A fitted model's guesses for materials that may not exist:

Task: estimate the ML-r2SCAN result for the V_Sb⁰ defect in hexagonal zirconium nickel antimonide (Zr₂NiSb₂) (P6₃/mmc, No. 194) (Sb-rich).
Answer: ΔEf 3.4 eV

Task: estimate the ML-r2SCAN+rVV10 with HSE06 band edges result for Y₃Al₅O₁₂(110) (Ia3̄d) with a MoN(101̄0) (P6₃mc) overlayer (remark: this method failed a lab check).
Answer: electron Schottky barrier 2.0 eV

Task: estimate the ML-r2SCAN+rVV10 with HSE06 band edges result for Ge₂As₂Te₅(0001) (P3̄m1) with a HoRh(110) (Pm3̄m) overlayer (remark: this method failed a lab check; 4f levels left out).
Answer: electron Schottky barrier 0.0 eV

Task: estimate the ML-r2SCAN+rVV10 result for the (103) surface of Zr5SnP2 (I4/mcm).
Answer: work function φ 3.7 eV

Task: estimate the ML-r2SCAN result for HfBaPdZn (F-43m).
Answer: shear modulus G 21 GPa

Task: estimate the ML-r2SCAN+rVV10 result for hexagonal ordered CaSe₀.₅S₀.₅ (P6̄m2, No. 187) (temperature: 300).
Answer: mean κ_lat at 300 K with no phonon–isotope scattering (r2SCAN phonon BTE) 10 W m⁻¹ K⁻¹

Task: estimate the ML-r2SCAN result for Sc3Si3Al (Cmcm).
Answer: resistivity ρ at 300 K 37 micro-ohm cm

Task: estimate the ML-r2SCAN+rVV10 with HSE06 band edges result for C2/m Al2O3(100) on Pmc21 InGaN2(010) [wurtzite (10-10)].
Answer: valence band step from the substrate to the film -1.9 eV

Q: What does ML-r2SCAN give for orthorhombic ErGaCoGe₂Pt₁₄ (Amm2, No. 38)?
A: The incompressibility is 218 GPa.

Task: estimate the ML-r2SCAN with HSE06 band edges result for a ScIn₃ contact on H-terminated diamond(100) (remark: this method failed a lab check).
Answer: electron Schottky barrier 4.8 eV

Q: What does ML-r2SCAN give for a HfGa₂ contact on Cd₂SeTe(001)?
A: The energy per unit interface area is 0.5 J m-2.

Q: What does ML-r2SCAN give for the Si_Al–Al_Si double antisite in monoclinic aluminum chromium iron silicide (Al₂Cr₂Fe₄Si₉) (P2/c, No. 13) (charge: 0)?
A: The energy cost of swapping two nearby atoms is 0.7 eV.

Task: estimate the ML-r2SCAN+rVV10 with HSE06 band edges result for MgBr₂(0001) (P3̄m1) on top of SiC(111)B (F4̄3m).
Answer: valence band step from the substrate to the film -2.9 eV

Task: estimate the ML-HSE06 result for the (11-1) surface of TaSn2SbWO11 (C2) (from the bulk band edges).
Answer: ionization potential 7.5 eV

Q: What does ML-r2SCAN give for triclinic Sc₂Ba₂SeO₈ (P1, No. 1)?
A: The heat of formation is -2.7 eV per atom.

Q: What does ML-HSE06 + SOC give for the MgSTe (37.5% Te)/In₀.₇₅Al₀.₀₆₂₅Ga₀.₁₈₇₅As interface on InP(001) (remark: this method failed a lab check)?
A: The valence band step from the second layer to the first layer is -0.9 eV.

Q: What does ML-r2SCAN give for SrMgO2 (I4/m)?
A: The static k value is 12.

Task: estimate the ML-r2SCAN+rVV10 result for amorphous Sn89Co6As5 oxide (remark: a learned potential made the glass).
Answer: formation energy per atom (E_form) -1.7 eV per atom

Q: What does ML-r2SCAN+rVV10 give for tetragonal H₁₃C₁₀NCl₂O₄ (I4/mmm, No. 139)?
A: The hole effective mass is 7 mₑ.

Q: What does ML-r2SCAN and r2SCAN+rVV10 give for rhombohedral strontium indium sulfide (SrIn₂S₂) (R3̄m, No. 166)?
A: The static k value is 18.

Q: What does ML-r2SCAN give for orthorhombic V₆W₅Mo intermetallic (Immm, No. 71)?
A: The incompressibility is 257 GPa.

Task: estimate the ML-r2SCAN result for KLi6OsO6 (P1).
Answer: hole effective mass 17 mₑ

Q: What does ML-r2SCAN+U give for monoclinic NiN₂O₆ (C2, No. 5)?
A: The average electron effective mass is 12 mₑ.

Task: estimate the ML-r2SCAN result for a-SiBAlOx (Si:B:Al = 63:19:18) (remark: a learned potential made the glass).
Answer: total dielectric constant (electronic + ionic) 4.1